Surrogate-model predictions

formula; system; method; migration barrier [eV]
rhombohedral LaAlO3; Ge interstitial in charge state 0; surrogate r2SCAN; 0.98